Estimates, from a fitted model

One useful number: HgH$_{2}$O$_{2}$ has an ML-estimated formation enthalpy of -0.81 eV atom⁻¹.
One useful number: Zn$_{2}$CO$_{4}$ has an ML-estimated formation enthalpy of -1.72 eV atom⁻¹.